Estimates, from a fitted model

Columns: ML-estimated melting temperature T_m [K]; ML-estimated formation enthalpy [eV atom⁻¹]; ML-estimated atomic volume Ω [Å³]; ML-estimated thermal conductivity [W/(m K)]
K3ScCl6: 954 -2.35 29.2 1.42
Na3HoBr6: 871 -1.98 30.4 0.72
Al0.9Sn0.1: 856 -0.03 17.80 87
LaK3Cl6: 939 -2.43 32.2 1.04
Tb4Te3: 1931 -1.39 28.8 2.45
Cs2Se: 919 -1.32 44.1 0.78
PF3O: 300 -2.68 14.65 1.79
K2SeS4: 567 -0.71 27.5 1.04
Cs3PrBr6: 1035 -2.18 43.3 0.462
Ni3Bi2SO: 1040 -0.44 17.07 12.1
CaAs3HCl16: 350 -0.92 27.5 0.86
Al3Na2Rb5F16: 1145 -3.53 14.49 1.94
Hf0.01V0.99: 2142 -0.04 13.92 35.6
Nb0.63Ta0.37: 2808 -0.05 18.08 42.9
Sn2TlBr5: 559 -0.87 31.4 0.414
CrTl9Te6: 799 -0.29 31.1 0.472